ZrW2O6 [Pbcn] by ML-r2SCAN => V/N 11.8 Å³/atom
tetragonal MnPt5Si [P4/mmm, #123] by ML-r2SCAN => stiffness coefficient c66 135.3 GPa
tetragonal Ca7HfSb7Se15 [P4/mmm, #123] by ML-r2SCAN+rVV10 => interband contribution to ε_2 at 0.75 eV 12.0
Y5TmTe4 [I4/m] by ML-r2SCAN => interband contribution to ε_2 at 1.5 eV 10.3
Bi3W2MnO12 [P1] by ML-r2SCAN => hydrostatic bulk modulus 66 GPa
tetragonal Au2GaRh4Sb3 [P-4m2, #115] by ML-r2SCAN => SOC-corrected cohesive energy 4.16 eV/atom
Gd3MnGaS7 [P63] by ML-r2SCAN => Debye temperature from the mean phonon frequency 368 K
orthorhombic As2Na2SrZn [Pmc21, #26] by ML-r2SCAN+rVV10 => bandgap pressure coefficient α_P 74 meV/GPa
trigonal CaO8S2Sr [P-3m1, #164] by ML-r2SCAN => estimated E_g (direct) 5.95 eV
YH3 [Immm] by ML-r2SCAN (remark: probably metallic, and in good metals electrons carry most of the heat) => amorphous limit of the lattice thermal conductivity 1.67 W/(m K)
triclinic AsCa2OSbSr2 [P-1, #2] by ML-r2SCAN => formation energy with SOC -1.92 eV/atom
cubic NaCl(110) deposited on NdTaO4(001) [P21/c], fit 2 by ML-r2SCAN+rVV10 => interface dipole -0.44 eV
Mg9Sb2WAu24 [Cmc21] by ML-r2SCAN => hydrostatic bulk modulus 110 GPa
C14H18Cl2N2S2Ti [Cc] by ML-r2SCAN+rVV10 => electron effective mass m_n* (density of states) 15.1 m_0
rhombohedral Cu16MnY2 [R3m, #160] by ML-r2SCAN => (ρλ)_max (worst transport axis) 17.9 ×10⁻¹⁶ Ω m²
monoclinic Co5Cs7F16O [P21/c, #14] by ML-r2SCAN+U => estimated dE_g^dir/d ln V 0.63 eV